crystal, space group, functional, result
GeSe, Pnma, ML-r2SCAN+rVV10, hole eff. mass 0.61 mₑ
Sc2CdAg2S2O9, #227, ML-r2SCAN+rVV10, hole eff. mass 2.90 mₑ
Ba4As2Te, #81, ML-r2SCAN+rVV10, hole eff. mass 1.04 mₑ
Be4Zn6Ga5Cu5Se12S8, #2, "ML-r2SCAN, averaged at 300 K, over all directions", mean hole effective mass m_h* 1.09 mₑ
Rb15Ru3Cl2O12F4, Cm, ML-r2SCAN+rVV10, hole eff. mass 33 mₑ
CuMnSn2O6, #15, ML-r2SCAN+U, hole eff. mass 5.6 mₑ
Sr2SbCl, #141, ML-r2SCAN+rVV10, hole eff. mass 0.53 mₑ
K2(NH3)H2, Cm, ML-r2SCAN+rVV10, hole eff. mass 2.42 mₑ
Hf3WN6, Cmc21, "ML-r2SCAN, averaged at 300 K, over all directions", mean hole effective mass m_h* 1.35 mₑ
Ca2Ga2GeO7, Cmm2, ML-DFT (r2SCAN), hole eff. mass 4.7 mₑ
RbRhP4O12, P-1, ML-DFT (r2SCAN), hole eff. mass 7.8 mₑ
Fr3HCl2, P-3m1, ML-r2SCAN+rVV10, hole eff. mass 6.7 mₑ
S5H8IN3, P21/c, ML-r2SCAN+rVV10, hole eff. mass 4.5 mₑ
NH4PbCl3, #62, ML-r2SCAN+rVV10, hole eff. mass 0.75 mₑ
Co4B6O13, #217, ML-r2SCAN+U, hole eff. mass 14.0 mₑ
Li2GeSe2S, #156, "ML-HSE06 with spin-orbit coupling where it matters, averaged at 300 K, over all directions", direction-averaged hole mass from HSE06 0.90 mₑ